Machine-learning estimates, not calculations

With ML-predicted r²SCAN+rVV10, we obtain for a rock-salt NdSb(100)/cubic ZrIr3(100) junction an interfacial work of separation of 3.14 J/m^2.

With ML-predicted r²SCAN+rVV10, we obtain for a tetragonal ZnGa2S4(100)/L-Mg2NF(101) junction an interfacial work of separation of 0.45 J/m^2.

With ML-predicted r²SCAN+rVV10, we obtain for a cubic YPo(100)/C15 ScNi2(100) junction an interfacial work of separation of 1.81 J/m^2.

Calculations on W(110) deposited on LaInO3(100) with ML-predicted r²SCAN+rVV10 (remark: this method failed a lab check: a work of adhesion's change between two substrates) yield an interfacial work of separation of 2.72 J/m^2.

With ML-predicted r²SCAN+rVV10, we obtain for a rock-salt CdO(100)/orthorhombic Ca3AsN(100) junction an interfacial work of separation of 1.12 J/m^2.

Calculations on Li(110) deposited on LaAlO3(10−10) with ML-predicted r²SCAN+rVV10 (remark: this method failed a lab check: a work of adhesion's change between two substrates) yield an interfacial work of separation of 1.22 J/m^2.

Calculations on Fm-3m Th(110) on P6/mmm YCu5(0001) with ML-predicted r²SCAN+rVV10 yield an interfacial work of separation of 2.56 J/m^2.

With ML-predicted r²SCAN+rVV10, we obtain for an α-MoB(001)/rhombohedral Bi(01-12) junction an interfacial work of separation of 1.67 J/m^2.

With ML-predicted r²SCAN+rVV10, we obtain for a fcc Au(111)/rhombohedral KPrS2(0001) junction (remark: this method failed a lab check: work of separation) an interfacial work of separation of 0.44 J/m^2.

Calculations on a trigonal PtS2(0001)/orthorhombic Cd2GeAs4(100) junction with ML-predicted r²SCAN+rVV10 yield an interfacial work of separation of 0.45 J/m^2.

Calculations on a hexagonal TaS2(0001)/hexagonal Tb(0001) junction with ML-predicted r²SCAN+rVV10 yield an interfacial work of separation of 3.13 J/m^2.

Calculations on a tetragonal Sr2ZnN2(110)/cubic Lu2Ti2O7(110) junction with ML-predicted r²SCAN+rVV10 yield an interfacial work of separation of 1.36 J/m^2.

With ML-predicted r²SCAN+rVV10, we obtain for Fm-3m Au(111) on P-3m1 La2O2Se(0001) (remark: this method failed a lab check: work of separation) an interfacial work of separation of 0.87 J/m^2.

Calculations on P6/mmm LaGa2(10-11) on Fm-3m Co(111) with ML-predicted r²SCAN+rVV10 yield an interfacial work of separation of 2.84 J/m^2.

Calculations on Fd-3m Si(110) on R3m InSe(0001) with ML-predicted r²SCAN+rVV10 yield an interfacial work of separation of 0.56 J/m^2.

Calculations on Fm-3m Pb(100) on Cmcm Fe3Al2Si4(001) with ML-predicted r²SCAN+rVV10 yield an interfacial work of separation of 1.82 J/m^2.

With ML-predicted r²SCAN+rVV10, we obtain for a cubic PrB6(111)/hexagonal Na3As(0001) junction (remark: this method failed a lab check: work of separation) an interfacial work of separation of 0.54 J/m^2.

Calculations on a monoclinic ZrS3(001)/half-Heusler LiZnP(110) junction with ML-predicted r²SCAN+rVV10 yield an interfacial work of separation of 0.36 J/m^2.

With ML-predicted r²SCAN+rVV10, we obtain for an orthorhombic Ti6Ge5(110)/orthorhombic Fe3C(010) junction an interfacial work of separation of 4.06 J/m^2.

Calculations on a loellingite FeAs2(010)/orthorhombic ScAlN2(100) [wurtzite (11-20)] junction with ML-predicted r²SCAN+rVV10 yield an interfacial work of separation of 1.53 J/m^2.

With ML-predicted r²SCAN+rVV10, we obtain for a trigonal CaMg2Sb2(0001)/cubic AlP(111)A junction an interfacial work of separation of 1.17 J/m^2.

With ML-predicted r²SCAN+rVV10, we obtain for Pm-3m ZrIr3(100) on Pa-3 RuSe2(100) (remark: this method failed a lab check: work of separation) an interfacial work of separation of 2.7 J/m^2.

With ML-predicted r²SCAN+rVV10, we obtain for a cubic DyH2(111)/D0a TaNi3(001) junction an interfacial work of separation of 2.8 J/m^2.

Calculations on I4/mcm Fe2B(101) on Pm-3n W(100) with ML-predicted r²SCAN+rVV10 yield an interfacial work of separation of 5.2 J/m^2.

With ML-predicted r²SCAN+rVV10, we obtain for a tetragonal MgH2(110)/tetragonal CdGeAs2(101) junction an interfacial work of separation of 0.49 J/m^2.

Calculations on AgMg(110) deposited on Ta2C(01−12) with ML-predicted r²SCAN+rVV10 (remark: this method has passed no lab check, and failed one on pairs that react) yield an interfacial work of separation of 2.41 J/m^2.

Calculations on a marcasite-type CuSe2(010)/ε-GaSe(0001) junction with ML-predicted r²SCAN+rVV10 (remark: this method failed a lab check: work of separation) yield an interfacial work of separation of 0.24 J/m^2.

Calculations on a hexagonal V2AlC(10-10)/bcc Na(100) junction with ML-predicted r²SCAN+rVV10 yield an interfacial work of separation of 0.85 J/m^2.

With ML-predicted r²SCAN+rVV10, we obtain for a hexagonal NbSi2(0001)/fcc Rh(111) junction an interfacial work of separation of 5.43 J/m^2.

Calculations on a bcc Na(110)/rhombohedral MoS2(0001) junction with ML-predicted r²SCAN+rVV10 (remark: this method failed a lab check: work of separation) yield an interfacial work of separation of 0.85 J/m^2.

With ML-predicted r²SCAN+rVV10, we obtain for a bcc Nb(100)/tetragonal Zr5Te4(100) junction an interfacial work of separation of 1.89 J/m^2.

With ML-predicted r²SCAN+rVV10, we obtain for a cubic ZrB12(110)/tetragonal HgCdTe2(112) [zincblende (110)] junction (remark: this method failed a lab check: work of separation) an interfacial work of separation of 1.41 J/m^2.